Machine-learning estimates, not calculations

Calculations on an IrO2(110)/Cd(10-10) stack with ML-predicted r2SCAN+rVV10 yield a work of separation of 1.97 J/m². Calculations on a Zr3GeO8(103)/Ba4Sb2O(101) stack with ML-predicted r2SCAN+rVV10 yield a work of separation of 1.87 J/m². Calculations on a Cu3Au(110)/Pt3Si(110) stack with ML-predicted r2SCAN+rVV10 yield a work of separation of 3.13 J/m². With ML-predicted r2SCAN+rVV10, we obtain for a BaPdS2(110)/AlInN2(110) [wurtzite (10-10)] stack a work of separation of 1.11 J/m². With ML-predicted r2SCAN+rVV10, we obtain for a tetragonal HfO2(001)/ferroelectric orthorhombic ZrO2(110) stack a work of separation of 2.27 J/m². With ML-predicted r2SCAN+rVV10, we obtain for a LiTl(100)/Pb3O4(100) stack (remark: this method failed a lab check: work of separation) a work of separation of 2.4 J/m². Calculations on a TiRe(111)/YAg(111) stack with ML-predicted r2SCAN+rVV10 yield a work of separation of 3.48 J/m². With ML-predicted r2SCAN+rVV10, we obtain for a Fe2B(101)/CaF2(111) stack (remark: this method failed a lab check: work of separation) a work of separation of 0.73 J/m². Calculations on IrO2(100) (rutile structure) with a TiN(001) overlayer with ML-predicted r2SCAN+rVV10 (remark: this method has passed no lab check, and failed one on pairs that react) yield a work of separation of 2.75 J/m². With ML-predicted r2SCAN+rVV10, we obtain for a MoO3(100)/Bi2Te2Se(0001) stack a work of separation of 0.25 J/m². Calculations on a FeCo(110)/CuPN2(110) stack with ML-predicted r2SCAN+rVV10 (remark: this method failed a lab check: work of separation) yield a work of separation of 2.68 J/m². Calculations on Pm-3m NdCd(111) on R-3 ScCl3(0001) with ML-predicted r2SCAN+rVV10 (remark: this method failed a lab check: work of separation) yield a work of separation of 0.58 J/m².